dysprosium yttrium oxide (DyY₃O₆) (P1) was studied in ML-HSE, where its electronic permittivity equals 3.60.
sodium cerium yttrium sulfide (Na₄Ce₃YS₈) (R-3m) was studied in ML-r2SCAN and HSE06, where its electronic permittivity equals 4.38.